# ML estimates for possibly hypothetical materials

ML-r2SCAN+rVV10 gives non-crystalline (SiO2)0.726(Al2O3)0.159(B2O3)0.076(P2O5)0.038 (remark: a learned potential made the glass) a volumetric mass density of 2.28 g cm⁻³.
ML-r2SCAN+rVV10 predicts that amorphous Ga0.12Ge0.22Se0.18S0.48 (remark: a learned potential made the glass) has a volumetric mass density of 3.33 g cm⁻³.
ML-r2SCAN+rVV10 predicts that amorphous Ti14Ag12Te74 (remark: a learned potential made the glass) has a volumetric mass density of 6.00 g cm⁻³.
ML-r2SCAN+rVV10 gives amorphous W0.2As0.18Te0.62 (remark: a learned potential made the glass) a volumetric mass density of 6.40 g cm⁻³.